Machine-learning estimates for real and hypothetical materials (not simulated directly)

[ML-r2SCAN] melt-quenched amorphous Y0.89Ga0.11O0.63N0.58 (remark: a learned potential made the glass): static dielectric constant = 20.5
[ML-r2SCAN] Ni7Sn8 (space group P2/m): heat of formation = -0.18 eV atom⁻¹